NaCs3Sb2O5 [Cm, #8] by ML-r2SCAN+rVV10 → electron effective mass 1.5 m₀
Ba4OTe3 [Pmm2] by ML-r2SCAN+rVV10 → electron effective mass 0.5 m₀
NpYTl2Se4 [P2/m, #10] by ML-r2SCAN+rVV10 → electron effective mass 0.9 m₀
AlHCl2 [Pnnm, #58] by ML-r2SCAN meta-GGA → electron effective mass 0.6 m₀
Cd3SbI2Cl [P-1, #2] by ML-r2SCAN+rVV10, without spin-orbit coupling → electron effective mass 0.22 m₀
W5V4O25 [I-4, #82] by ML-r2SCAN+U → electron effective mass 1.6 m₀
CrCs2P2S7 [P2/m, #10] by ML-r2SCAN+rVV10 → electron effective mass 7 m₀
LiGaSe2 [P-4m2] by ML-r2SCAN+rVV10 → electron effective mass 0.21 m₀
MgMo2O7 [Pa-3] by ML-r2SCAN meta-GGA → electron effective mass 7 m₀
Mg2TeSe3 [Pm] by ML-r2SCAN+rVV10 → electron effective mass 0.3 m₀
Co9Ba2O14 [R-3, #148] by ML-r2SCAN+U → electron effective mass 5 m₀
Cd3CsRbS4 [Cm, #8] by ML-r2SCAN+rVV10 → electron effective mass 0.27 m₀
N18H16O3 [P-1, #2] by ML-r2SCAN+rVV10 → electron effective mass 15 m₀
FeRbAsF6 [P-1, #2] by ML-r2SCAN+U → electron effective mass 3 m₀
TiCr3Fe3BaO12 [P2/c, #13] by ML-r2SCAN+U → electron effective mass 13 m₀
MnCuF6 [P-1, #2] by ML-r2SCAN meta-GGA → electron effective mass 4 m₀
Hf2O(PO4)2 [Cmce] by ML-r2SCAN meta-GGA → electron effective mass 2.2 m₀
Cu2Sr3O4F2 [I4/mmm, #139] by ML-r2SCAN meta-GGA → electron effective mass 1.0 m₀
CdCa2AsN [Cmc21, #36] by ML-r2SCAN+rVV10 → electron effective mass 0.21 m₀
HgGeS3 [P21/c, #14] by ML-r2SCAN+rVV10 → electron effective mass 0.3 m₀
C4H14N2O6As2Zn2 [P21/c, #14] by ML-r2SCAN+rVV10 → electron effective mass 2.0 m₀
Ba2ZnNiO5 [P-6m2] by ML-r2SCAN+U → electron effective mass 3 m₀
NpCs2F8 [I4/mmm, #139] by ML-r2SCAN+U → electron effective mass 28 m₀
IrIn3V3Yb3O18 [P1, #1] by ML-r2SCAN meta-GGA → electron effective mass 40 m₀
TaAlO4 [F-43m, #216] by ML-r2SCAN meta-GGA → electron effective mass 1.2 m₀
Y5S3F9 [R-3m, #166] by ML-r2SCAN meta-GGA → electron effective mass 1.2 m₀
KB3Se5 [P21, #4] by ML-r2SCAN+rVV10 → electron effective mass 1.2 m₀
PtHg2LiRb3Cl12 [P-1, #2] by ML-r2SCAN+rVV10 → electron effective mass 2.2 m₀
V2Li4O7 [P212121, #19] by ML-r2SCAN meta-GGA → electron effective mass 24 m₀
CaB2C2 [I4/mcm] by ML-r2SCAN meta-GGA → electron effective mass 0.4 m₀
Ti7GeO16 [Cm, #8] by ML-r2SCAN meta-GGA → electron effective mass 2.5 m₀
Rb4Ra6Ca9Ni2H38 [C2/m] by ML-r2SCAN meta-GGA → electron effective mass 1.0 m₀